# Learned estimates of DFT results for possibly hypothetical materials (not calculations)

We ran ML-r²SCAN+rVV10 on an orthorhombic CsTmZnSe3(100) slab (Cmcm) (remark: 4f levels left out) and found that its VBM depth below vacuum is 4.87 eV.

We ran ML-r2SCAN on monoclinic BaSO4 (barium sulfate) (P21/c) (at T = 300 K) and found that its κ_L (isotopically pure) is 1.25 W/m·K.